ML-r²SCAN+rVV10 with HSE06 band edges gives Sr (111) on a NaCl (110) (rock salt structure) substrate an n-type Schottky barrier of 1.02 eV.